Output of a DFT surrogate (not calculations):

Within ML-r2SCAN with HSE06's shift, amorphous Mg66Si27Ca7 oxide (remark: a learned potential made the glass; this method failed a lab check) is found to have a predicted optical band gap (Tauc) of 5.22 eV. amorphous GeSbTeSe (atomic ratio Ge:Sb:Te:Se = 31:19:20:30) was studied in ML-r2SCAN with HSE06's shift (remark: a learned potential made the glass; this method failed a lab check), where its predicted optical band gap (Tauc) equals 0.65 eV. Within ML-r2SCAN with HSE06's shift, amorphous Mg41.2K5La4O49.7 (remark: a learned potential made the glass; this method failed a lab check) is found to have a predicted optical band gap (Tauc) of 4.42 eV. amorphous SnSbTeSe (atomic ratio Sn:Sb:Te:Se = 10:22:14:54) was studied in ML-r2SCAN with HSE06's shift (remark: a learned potential made the glass; this method failed a lab check), where its predicted optical band gap (Tauc) equals 0.98 eV.